Estimates from a network trained on simulations for real and hypothetical materials (not calculations)

Calculations on CP6Sr5Y6 (P-3m1, No. 164) with ML-r²SCAN yield a max. plasma freq. of 2.35 eV.
Calculations on Cu3Ge5P6 (I-43m) with ML-DD-r2SCANH with spin-orbit coupling yield an E_g^dir − E_g (DD-r2SCANH) of 0.042 eV.
Calculations on Mg3Pt (Cmcm, No. 63) with ML-r²SCAN yield a cohesive energy with SOC of 3.17 eV atom⁻¹.
With ML-r²SCAN, we obtain for Ba4Pt2Sc5 (P2/m, No. 10) an interband imaginary permittivity ε″ at 3 eV of 7.14.
With ML-r²SCAN, we obtain for Si2OSeS2 (P-4n2) an E_coh of 4.68 eV atom⁻¹.
Calculations on Co2Sn5Ge5Ir2 (F-43m) with ML-r²SCAN yield a tensile modulus of 103 GPa.
With ML-r2SCAN with HSE06 band edges, we obtain for a Se vacancy defect in MgNNa2Se3Si (Cm, No. 8) (defect formation energy minimized over growth conditions) (remark: further charges may be stable) a charge-state +1 formation energy (E_F at the VB maximum) of 0.53 eV.
Calculations on CsH6Na2Rb3 (P-3m1, No. 164) with ML-r2SCAN shifted to the HSE06 gap yield an optical anisotropy Δn (589 nm) of 0.0063.